Estimated by a model fitted to DFT

compound  method  remark  work per unit area to separate the interface into two free surfaces [J/m^2]
IrSi(011)/HfSe$_3$(001) interface  ML-r2SCAN+rVV10  this method failed a lab check: work of separation  0.8
P63/mcm Y5Si3(0001) on R3m Sb2TeSe2(0001)  ML-r2SCAN+rVV10  this method failed a lab check: work of separation  2.3